Machine-learning estimates, not calculations

cubic HfN(100) grown on hexagonal Mg(0001) by ML-predicted r2SCAN+rVV10 => work of separation 1.4 J/m²